Estimates for ideal, clean interfaces

ML-estimated r²SCAN+rVV10 gives FeNi$_{3}$ (110) [Pm$\bar{3}$m]/RuAl (110) [Pm$\bar{3}$m] a work of separation of 4.29 J/m2.
ML-estimated r²SCAN+rVV10 predicts that Mn$_{2}$Au (001) [I4/mmm]/TaB$_{2}$ (10$\bar{1}$1) [P6/mmm] has a work of separation of 3.53 J/m2.
ML-estimated r²SCAN+rVV10 gives ZrGe$_{2}$ (010) [Cmcm]/ScNiSb (100) [F$\bar{4}$3m] (remark: this method failed a lab check: work of separation) a work of separation of 2.61 J/m2.
ML-estimated r²SCAN+rVV10 predicts that LaSe (100) [Fm$\bar{3}$m]/SrAgP (10$\bar{1}$2) [P6$_{3}$/mmc] (remark: this method failed a lab check: work of separation) has a work of separation of 1.11 J/m2.
ML-estimated r²SCAN+rVV10 gives Cu (001) on Al-ended Ta$_{2}$AlC (0001) (remark: this method has passed no lab check, and failed one on pairs that react) a work of separation of 3.57 J/m2.
ML-estimated r²SCAN+rVV10 gives CuZn (110) on PbO (001) (remark: this method failed a lab check: a work of adhesion's change between two substrates) a work of separation of 0.53 J/m2.
ML-estimated r²SCAN+rVV10 predicts that P-3m1 Ta2C(0001) on P63/mmc Zr(10-10) has a work of separation of 4.82 J/m2.
ML-estimated r²SCAN+rVV10 predicts that I4/m Ti5Te4(100) on P21/m ZrS3(001) (remark: this method failed a lab check: work of separation) has a work of separation of 0.36 J/m2.
ML-estimated r²SCAN+rVV10 gives AcH$_{2}$ (111) [Fm$\bar{3}$m]/LuMg (100) [Pm$\bar{3}$m] a work of separation of 1.7 J/m2.
ML-estimated r²SCAN+rVV10 predicts that Ag (111) on Ga-ended Ti$_{2}$GaC (0001) (remark: this method has passed no lab check, and failed one on pairs that react) has a work of separation of 2.14 J/m2.
ML-estimated r²SCAN+rVV10 predicts that NiMnSb (111) [F$\bar{4}$3m]/TeO$_{3}$ (01$\bar{1}$2) [R$\bar{3}$c] (remark: this method failed a lab check: work of separation) has a work of separation of 5.36 J/m2.
ML-estimated r²SCAN+rVV10 predicts that MnIr (112) [P4/mmm]/InTe (111) [Fm$\bar{3}$m] has a work of separation of 2.16 J/m2.
ML-estimated r²SCAN+rVV10 predicts that BaGeF$_{6}$ (01$\bar{1}$2) [R$\bar{3}$m]/Nd$_{2}$O$_{3}$ (01$\bar{1}$1) [P$\bar{3}$m1] has a work of separation of 0.94 J/m2.
ML-estimated r²SCAN+rVV10 gives ScGe (111) [Cmcm]/Pt$_{2}$Si (112) [I4/mmm] a work of separation of 2.52 J/m2.
ML-estimated r²SCAN+rVV10 predicts that PtSi (011) [Pnma]/Ge$_{4}$As$_{2}$Te$_{7}$ (0001) [R$\bar{3}$m] (remark: this method failed a lab check: work of separation) has a work of separation of 0.75 J/m2.
ML-estimated r²SCAN+rVV10 gives YIr$_{2}$ (110) [Fd$\bar{3}$m]/GdGaO$_{3}$ (001) [Pnma] (remark: this method failed a lab check: work of separation) a work of separation of 2.19 J/m2.
ML-estimated r²SCAN+rVV10 gives Na (111) [Im$\bar{3}$m]/BaAg$_{5}$ (0001) [P6/mmm] a work of separation of 1.34 J/m2.
ML-estimated r²SCAN+rVV10 gives HfB$_{12}$ (100) [Fm$\bar{3}$m]/ScN (100) [Fm$\bar{3}$m] (remark: this method failed a lab check: work of separation) a work of separation of 3.03 J/m2.
ML-estimated r²SCAN+rVV10 predicts that P21/c Pt5Se4(001) on I-43d Th3Sb4(110) (remark: this method failed a lab check: work of separation) has a work of separation of 1.75 J/m2.
ML-estimated r²SCAN+rVV10 predicts that Fm-3m DyH2(110) on Cmc21 Zn2PN3(100) (remark: this method failed a lab check: work of separation) has a work of separation of 1.59 J/m2.
ML-estimated r²SCAN+rVV10 gives Nb$_{5}$Si$_{3}$ (110) [I4/mcm]/MgAg (100) [Pm$\bar{3}$m] a work of separation of 2.59 J/m2.
ML-estimated r²SCAN+rVV10 predicts that Ag (001) on Co-ended CoSi (111) (remark: this method has passed no lab check, and failed one on pairs that react) has a work of separation of 2.16 J/m2.
ML-estimated r²SCAN+rVV10 predicts that AlInP$_{2}$ (100) [P$\bar{4}$m2] [zincblende (110)]/AlF$_{3}$ (10$\bar{1}$4) [R$\bar{3}$c] has a work of separation of 1.06 J/m2.
ML-estimated r²SCAN+rVV10 gives Ir$_{3}$Si (001) [I4/mcm]/VN (100) [Fm$\bar{3}$m] a work of separation of 2.86 J/m2.